Learned estimates of DFT results for real and hypothetical materials:

orthorhombic BeCd₂S₃ [Cmc2₁], (110) surface plane
functional: ML-r2SCAN meta-GGA
estimated surface bandgap E_g: 2.46 eV

Mn2LaO3 [P-3m1], (10-10) surface
functional: ML-r²SCAN+U
estimated surface bandgap E_g: 1.11 eV

Cs2NaYF6 [R-3m], (01-12) surface
functional: ML-r²SCAN+U
estimated surface bandgap E_g: 6.89 eV

orthorhombic O₃AsS₄ [Pmn2₁], (110) surface plane
functional: ML-r2SCAN meta-GGA
estimated surface bandgap E_g: 1.41 eV